Estimated by a model fitted to DFT

- monoclinic zirconium dioxide, complex formed by Be at the Zr position and Ta at the Zr position (BeZr–TaZr): estimated HSE06 association energy (positive means attraction) for (Be_Zr-Ta_Zr)²⁺ from Be_Zr⁺ + Ta_Zr⁺ 0.08 eV
- monoclinic HfO2 (P21/c), Te on O's site next to a vacancy of O: estimated HSE06 association energy (positive means attraction) for Fermi energy at the conduction band edge 1.24 eV
- hexagonal gallium(III) nitride, complex formed by Cu at the Ga position and a K interstitial defect (Cu_Ga–K_i): estimated HSE06 association energy (positive means attraction) for (Cu_Ga-K_i)⁻ from Cu_Ga²⁻ + K_i⁺ 1.48 eV
- beta-Si3N4 (P63/m), Be on Si's site next to Mg on Si's site: ML-HSE06 association energy (positive means attraction) for (Be_Si-Mg_Si)⁻ from Be_Si⁰ + Mg_Si⁻ 0.97 eV
- 4H-silicon carbide (P63mc), complex formed by B at the C position and O at the Si position (BC–OSi): surrogate HSE06 association energy (positive means attraction) for neutral defects 2.89 eV
- diamond cubic silicon (Fd-3m), complex formed by substitutional C and substitutional Pd (CSi–PdSi): estimated HSE06 association energy (positive means attraction) for Fermi energy at the conduction band edge 0.52 eV
- alpha-Al2O3 (R-3c), Al on O's site next to interstitial Fe: ML-estimated HSE06 association energy (positive means attraction) for (Al_O-Fe_i)⁻ from Al_O⁻ + Fe_i⁰ 1.19 eV